{"compound": "In0.75Al0.25As0.3125P0.125Sb0.5625–CdTe heterointerface grown on Zn0.1875Cd0.8125Te(001)", "method": "ML-HSE06 + SOC", "remark": "this method failed a lab check", "electron barrier from the first layer into the second [eV]": 0.5}
{"compound": "Al0.9375Ga0.0625As0.5P0.5–GaP heterointerface grown on GaAs(110)", "method": "ML-HSE06 + SOC", "remark": "this method failed a lab check", "electron barrier from the first layer into the second [eV]": 0.1}
{"compound": "AlGaAs (Al fraction 0.5625)–ZnMgSe (Zn fraction 0.8125) heterointerface grown on GaAs0.625P0.375(110)", "method": "ML-HSE06 + SOC", "remark": "this method failed a lab check", "electron barrier from the first layer into the second [eV]": -0.2}
{"compound": "Ge0.9375Sn0.0625/Al0.8125Ga0.1875As0.75Sb0.25 on GaAs(001)", "method": "ML-HSE06 + SOC", "remark": "this method failed a lab check", "electron barrier from the first layer into the second [eV]": 0.1}
{"compound": "Ge–InAlAs (In fraction 0.1875) heterointerface grown on GaAs(001)", "method": "ML-HSE06 + SOC", "remark": "this method failed a lab check", "electron barrier from the first layer into the second [eV]": 0.1}
{"compound": "AlGaN (Al fraction 0.75)–In0.3125Al0.375Ga0.3125N heterointerface grown on GaN(0001)", "method": "ML-HSE06 + SOC", "remark": "this method failed a lab check", "electron barrier from the first layer into the second [eV]": -1.3}
{"compound": "In0.75Al0.25P/In0.625Al0.1875Ga0.1875As0.1875P0.8125 on InP(001)", "method": "ML-HSE06 + SOC", "remark": "this method failed a lab check", "electron barrier from the first layer into the second [eV]": -0.1}
{"compound": "In0.375Ga0.625As0.0625Sb0.9375–In0.3125Al0.375Ga0.3125Sb heterointerface grown on In0.125Al0.875Sb(001)", "method": "ML-HSE06 + SOC", "remark": "this method failed a lab check", "electron barrier from the first layer into the second [eV]": 0.5}
{"compound": "In0.5Ga0.5P/In0.9375Ga0.0625P on AlAs(001)", "method": "ML-HSE06 + SOC", "remark": "this method failed a lab check", "electron barrier from the first layer into the second [eV]": -0.3}
{"compound": "HgMgSe (Hg fraction 0.375)–AlAsSb (Sb fraction 0.75) heterointerface grown on GaSb(001)", "method": "ML-HSE06 + SOC", "remark": "this method failed a lab check", "electron barrier from the first layer into the second [eV]": 1.0}
{"compound": "In0.125Ga0.875As0.1875Sb0.8125/In0.25Al0.25Ga0.5As0.5Sb0.5 on AlAs0.375Sb0.625(001)", "method": "ML-HSE06 + SOC", "remark": "this method failed a lab check", "electron barrier from the first layer into the second [eV]": 0.0}
{"compound": "InAsSb (Sb fraction 0.125)–In0.6875Al0.3125As0.375Sb0.625 heterointerface grown on InAs(001)", "method": "ML-HSE06 + SOC", "remark": "this method failed a lab check", "electron barrier from the first layer into the second [eV]": 0.7}